Provenance: each value below was estimated by a machine-learned model emulating the named method, and none was calculated or measured. Some random noise has been added.

What does ML-estimated HSE06 give for the pair binding energy (neutral charge states, negative if unbound) of the Na_i defect next to the B interstitial in β-Si3N4? 1.36 eV.
In the case of one Nb atom in an interstitial position and substitutional C on the O site on neighbouring sites in anatase TiO2, the neutral-pair binding energy (positive when the pair is more stable than its separate neutral parts) from ML-estimated HSE06 is 4.2 eV.
What does ML-estimated HSE06 give for the defect-defect binding energy of Na occupying one In site directly beside interstitial Fe in zinc-blende InP (remark: all defects neutral)? 2.1 eV.
The ML-estimated HSE06 value of the association energy (energy released on pairing, with all species neutral) for the Al_i defect adjacent to one Cu atom in place of a host Hf atom in HfSiO4 is about 9.0 eV.
For the W vacancy in the first coordination shell of Mo substituting for W in monolayer WS2, the pair binding energy (energy of the isolated neutral defects minus that of the neutral pair) expected from ML-estimated HSE06 is 0.5 eV.
The defect-pair binding energy for the O vacancy adjacent to one Ag atom in an interstitial position in β-Ga2O3 (remark: all defects neutral), according to ML-estimated HSE06, is 2.34 eV.
For reference, the ML-estimated HSE06 binding energy (neutral pair relative to its separate neutral parts, positive if bound) for Br at a site normally held by O directly beside interstitial Ni in rutile TiO2 is -0.7 eV.
Within ML-estimated HSE06, the complex binding energy (sum of the two neutral formation energies minus that of the neutral pair) for the C_Ge substitutional defect and a single Si atom replacing O on neighbouring sites in rutile GeO2 comes to 2.9 eV.
Applied to one W atom in place of a host La atom in the first coordination shell of the Sb_La substitutional defect in LaAlO3, ML-estimated HSE06 gives the binding energy (separated minus paired, all defects neutral) as 1.0 eV.
We consider a complex of Na occupying one W site and one C atom in place of a host S atom at nearest-neighbour separation in WS2 (P63/mmc), for which the ML-estimated HSE06 defect-pair binding energy (all species neutral, positive for attraction) is 0.9 eV.
Within the ML-estimated HSE06 approximation, the pair binding strength (energy by which the neutral pair lies below its separate neutral constituents) for the Zn interstitial paired with a single In atom replacing Sn at nearest-neighbour distance in litharge-type SnO takes the value 1.8 eV.
Applied to Al occupying one Te site and the Na adatom in adjacent positions in the monolayer MoTe2 lattice, ML-estimated HSE06 gives the pair dissociation energy (energy needed to split the neutral pair into isolated neutral defects) as about 1.22 eV.
